Rough figures, taken from calculations and perturbed at random.

Applied to a cubic Nb3Ge(100)/hexagonal BeO(10-10) Schottky contact (remark: this method failed a lab check: a barrier's change between two metals on one substrate), approximate r2SCAN+rVV10 with HSE06 band edges gives the n-SBH as about 4.7 eV.
Property: association energy (Nb_Hf (q = +1) + N_i (q = +2) → (Nb_Hf–N_i) (q = +3), positive if bound); system: the N_i–Nb_Hf pair in monoclinic HfO2 (P2_1/c, no. 14) (remark: Nb_Hf–N_i can rearrange into a lower defect; N_i can rearrange into a lower defect); approximate PBE0 value: about -0.40 eV.
Question: For vanadium migration by the vacancy mechanism in Al (Fm-3m, fcc, on Al's site, paired with a vacancy of Al), what is the solute-vacancy binding energy (positive = attractive) in approximate r2SCAN meta-GGA? Answer: about 0.10 eV.
Going by approximate r2SCAN meta-GGA, the energy of transfer from bulk Si0.75Ge0.25 to bulk silicon for S substituting for Ge or Si at the Si/Si0.75Ge0.25(001) interface (1.66×10¹⁴ per cm²) (remark: the alloy is an ordered stand-in) should be about 0.0 eV.
According to approximate r2SCAN meta-GGA, the 3D migration barrier for Cr migration by the vacancy mechanism in ZrN (Fm-3m, rock-salt, on Zr's site, paired with a vacancy of Zr) (remark: The lowest form has the vacancy as far from the guest as the definition allows, so they may repel, and be kept together only by the definition) equals 3.81 eV.
Approximate HSE06 hybrid DFT predicts the association energy (n-type limit, EF = Ec, positive if bound) for the S_P–Mg_In pair in cubic InP (F-43m, no. 216) to be about 0.55 eV.
For the cubic SrS(100)/rhombohedral Ba3As2O8(0001) interface, approximate r2SCAN+rVV10 gives the work per unit area to separate the interface into two free surfaces as about 0.10 J m⁻².
For the ΔG_seg at grain boundaries for the Co impurity in Ta at T = 750 K, the approximate r2SCAN meta-GGA value is about -1.14 eV.
In this work, the vacancy formation energy E_f for niobium-vacancy-assisted migration of niobium-site gallium in bcc Nb at the approximate r2SCAN meta-GGA level is 3.20 eV.
Here the valence-band edge of Mo0.5W0.5Se2 above that of BiOCl for a vertical BiOCl/W0.5Mo0.5Se2 heterostructure of monolayers (remark: this method failed a lab check: barrier for holes) is given by approximate r2SCAN+rVV10 with HSE06 band edges as about 2.91 eV.
The approximate HSE06 hybrid DFT data give the association energy (Ge_Si (q = 0) + Si_N (q = +2) → (Ge_Si–Si_N) (q = +2), positive if bound) for the Si_N–Ge_Si pair in β-N4Si3 (remark: Ge_Si–Si_N can rearrange into a lower defect) as about 2.45 eV.
The vacancy formation energy E_f that approximate r2SCAN meta-GGA assigns to Ga migration by the vacancy mechanism in Ni (Fm-3m, fcc, on Ni's site, paired with a vacancy of Ni) is 1.31 eV.
The table lists the approximate PBE0 association energy (As_Ge (q = +1) + N_O (q = +5) → (As_Ge–N_O) (q = +6), positive if bound) for the N_O–As_Ge pair in tetragonal GeO2 (remark: As_Ge–N_O(+6) may not be converged; the host may rearrange around As_Ge–N_O(+6); N_O(+5) can rearrange into a lower defect; N_O(+5) may not be converged; the host may rearrange around N_O(+5)) as about -0.60 eV.
Using approximate HSE06 hybrid DFT, we find that the interfacial segregation energy relative to bulk Si0.75Ge0.25 for a substitutional Te impurity (Ge or Si site) at the Si0.75Ge0.25-on-Si(001) interface (1.69×10¹⁴ per cm²) (remark: the alloy is an ordered stand-in) is about 0.00 eV.
